Machine-learning estimates, not calculations

When Fe2B(211) grown on Li2O(111) is calculated with ML-r2SCAN+rVV10 (remark: this method failed a lab check: work of separation), the ideal work of separation (W_sep) is 0.91 J/m².
We ran ML-r2SCAN+rVV10 on PdAs2(100) grown on SrRuO3(010) and found that its ideal work of separation (W_sep) is 1.28 J/m².
When CoSi2(110) grown on SiC(110) [F-43m] is calculated with ML-r2SCAN+rVV10 (remark: this method failed a lab check: work of separation), the ideal work of separation (W_sep) is 3.24 J/m².
When HoHg(110) grown on InGaSb2(100) [zincblende (110)] is calculated with ML-r2SCAN+rVV10 (remark: this method failed a lab check: work of separation), the ideal work of separation (W_sep) is 1.63 J/m².
When Co2B(211) grown on ZrSiSe(001) is calculated with ML-r2SCAN+rVV10, the ideal work of separation (W_sep) is 1.22 J/m².
We ran ML-r2SCAN+rVV10 on R-3m Bi(0001) on Pna21 BeSiN2(100) (remark: this method failed a lab check: work of separation) and found that its ideal work of separation (W_sep) is 0.7 J/m².
We ran ML-r2SCAN+rVV10 on NbGe2(10-10) grown on Ge(110) (remark: this method failed a lab check: work of separation) and found that its ideal work of separation (W_sep) is 2.11 J/m².
We ran ML-r2SCAN+rVV10 on I4/mmm HfH2(101) on C2/m Ca3V2O8(100) (remark: this method failed a lab check: work of separation) and found that its ideal work of separation (W_sep) is 1.36 J/m².
We ran ML-r2SCAN+rVV10 on TaIr3(110) grown on InSb(110) (remark: this method failed a lab check: work of separation) and found that its ideal work of separation (W_sep) is 3.05 J/m².
We ran ML-r2SCAN+rVV10 on PtSn(10-10) grown on PtCoO2(01-12) and found that its ideal work of separation (W_sep) is 1.52 J/m².
When TiSi2(001) [Cmcm] grown on Pt2Si3(0001) is calculated with ML-r2SCAN+rVV10, the ideal work of separation (W_sep) is 2.73 J/m².
We ran ML-r2SCAN+rVV10 on B13C2(0001) grown on Al(111) and found that its ideal work of separation (W_sep) is 2.92 J/m².
When AgInSe2(101) grown on YF3(010) is calculated with ML-r2SCAN+rVV10, the ideal work of separation (W_sep) is 0.41 J/m².
When body-centered cubic W(100) grown on TaAs2(20-1) is calculated with ML-r2SCAN+rVV10, the ideal work of separation (W_sep) is 3.92 J/m².
We ran ML-r2SCAN+rVV10 on NbGa3(101) grown on K2Pt(111) (remark: this method failed a lab check: work of separation) and found that its ideal work of separation (W_sep) is 1.52 J/m².
When IrF3(01-12) grown on LaBO3(101) is calculated with ML-r2SCAN+rVV10, the ideal work of separation (W_sep) is 1.62 J/m².